Output of a DFT surrogate for known or invented materials:

1. Ni7Ge9O24 (R3, No. 146): ML-DFT (r2SCAN) predicted band gap 1.7 eV
2. Mg2SiRh5P2 (P4/mbm, No. 127): ML-DFT (r2SCAN) predicted band gap 0.0 eV